A fitted model's guesses for known or invented materials:

Task: estimate the ML-r²SCAN with hybrid band edges result for a GaAs channel with an a-Al0.8Ti0.2O1.6 dielectric (remark: a learned potential made the glass; this method failed a lab check).
Answer: electron barrier 1.63 eV

Task: estimate the ML-r²SCAN with hybrid band edges result for a single-layer WS2 channel with an a-Al0.7Si0.3ON0.43 dielectric (remark: a learned potential made the glass; this method failed a lab check).
Answer: electron barrier 1.75 eV

Q: What does ML-r²SCAN with hybrid band edges give for a GaN channel with an a-P0.9Al0.1O2.4 dielectric (remark: a learned potential made the glass; this method failed a lab check)?
A: The electron barrier is 4.86 eV.

Q: What does ML-r²SCAN with hybrid band edges give for a GaN channel with an a-Ti0.9Mg0.1O1.43N0.61 dielectric (remark: a learned potential made the glass; this method failed a lab check)?
A: The electron barrier is 0.17 eV.

Q: What does ML-r²SCAN with hybrid band edges give for a 4H-SiC channel with an a-Y0.7B0.3O1.5 dielectric (remark: a learned potential made the glass; this method failed a lab check)?
A: The electron barrier is 0.75 eV.

Q: What does ML-r²SCAN with hybrid band edges give for amorphous Si0.9Ge0.1O2 on monolayer WS2 (remark: a learned potential made the glass; this method failed a lab check)?
A: The electron barrier is 2.47 eV.

Task: estimate the ML-r²SCAN with hybrid band edges result for a GaN channel with an a-La0.9Ca0.1O1.45 dielectric (remark: a learned potential made the glass; this method failed a lab check).
Answer: electron barrier 1.65 eV

Q: What does ML-r²SCAN with hybrid band edges give for a GaN channel with an a-Ga0.7Si0.3O1.65 dielectric (remark: a learned potential made the glass; this method failed a lab check)?
A: The electron barrier is 1.34 eV.

Task: estimate the ML-r²SCAN with hybrid band edges result for a 4H-SiC channel with an a-Si2Ta2O9 dielectric (remark: a learned potential made the glass; this method failed a lab check).
Answer: electron barrier 0.97 eV

Q: What does ML-r²SCAN with hybrid band edges give for a single-layer MoSe2 channel with an a-Ti0.7Ta0.3O1.56N0.39 dielectric (remark: a learned potential made the glass; this method failed a lab check)?
A: The electron barrier is 0.06 eV.

Q: What does ML-r²SCAN with hybrid band edges give for amorphous Si0.7Zr0.3O2 on GaAs (remark: a learned potential made the glass; this method failed a lab check)?
A: The electron barrier is 3.07 eV.

Q: What does ML-r²SCAN with hybrid band edges give for a Si3Ge channel with an a-Sm0.6Er0.4O1.5 dielectric (remark: a learned potential made the glass; this method failed a lab check; 4f levels left out)?
A: The electron barrier is 1.79 eV.